Properties predicted by machine learning for known or invented materials

When GdSb [No. 225] is calculated with ML-r2SCAN+rVV10, the ε′(633 nm) is 7.9. We ran ML-r²SCAN on CuPd8Zn2 [No. 12] and found that its ε′(633 nm) is -10.0. We ran ML-r²SCAN on NbNi9As2 [No. 123] and found that its ε′(633 nm) is -5.3. When Zr18Fe5SiMo10 [P-62m] is calculated with ML-r²SCAN, the ε′(633 nm) is -1.9. We ran ML-r2SCAN+rVV10 on Sr3CaAg3Te8 [No. 36] and found that its ε′(633 nm) is 3.3. When LuSc5Ga5Cu4Pt [No. 187] is calculated with ML-r²SCAN, the ε′(633 nm) is -0.6. When Nb15AgB16 [No. 35] is calculated with ML-r²SCAN, the ε′(633 nm) is 2.8. When Sr2Ir2Al3Ga [No. 8] is calculated with ML-r²SCAN, the ε′(633 nm) is -6.0. We ran ML-r²SCAN on RhBi2 [No. 164] and found that its ε′(633 nm) is -1.3. When BiSn2Te3 [P-3m1] is calculated with ML-r2SCAN+rVV10, the ε′(633 nm) is -24.4. When Co2PtGa4 [No. 139] is calculated with ML-r²SCAN, the ε′(633 nm) is -1.7. When Au2Ga2Bi [No. 139] is calculated with ML-r²SCAN, the ε′(633 nm) is -21.0. We ran ML-r²SCAN on MoTa2B6 [No. 191] and found that its ε′(633 nm) is -17.2. We ran ML-r²SCAN on Y4AlFeAg2 [No. 225] and found that its ε′(633 nm) is -0.4. When NiIr2Ga [No. 166] is calculated with ML-r²SCAN, the ε′(633 nm) is -4.0. We ran ML-r²SCAN on SmMnAlGe [No. 63] and found that its ε′(633 nm) is 3.9. When Sr3Co7Sn6PdPt3Au3 [No. 38] is calculated with ML-r²SCAN, the ε′(633 nm) is -1.7. We ran ML-r²SCAN on Ta4Pt5CSe2 [No. 62] and found that its ε′(633 nm) is 5.4. We ran ML-r²SCAN on La4Co3Ni3B12 [Cm] and found that its ε′(633 nm) is 2.7. We ran ML-r²SCAN on Sr2Co6Zn3 [P-62m] and found that its ε′(633 nm) is -3.8. When ScGaSi [Cmcm] is calculated with ML-r²SCAN, the ε′(633 nm) is -0.1. We ran ML-r²SCAN on Li4AlB8 [I4/mmm] and found that its ε′(633 nm) is -0.9. We ran ML-r²SCAN on Sr2MgTa4Ni2C7 [No. 139] and found that its ε′(633 nm) is 4.3. We ran ML-r²SCAN on NbW3 [No. 63] and found that its ε′(633 nm) is -3.0.